Machine-learning estimates, not calculations

surrogate HSE06 gives Be at a site normally held by Hf paired with an extra O atom between lattice sites at nearest-neighbour distance in monoclinic HfO2 (remark: shallow levels aren't counted) a location of ε(-1/-2) above the valence band edge of 1.97 eV.

ML-HSE06 predicts that interstitial C next to interstitial Ni in 4H-SiC has a complex binding energy, C_i(0) + Ni_i(0) → C_i–Ni_i(0) of 1.6 eV.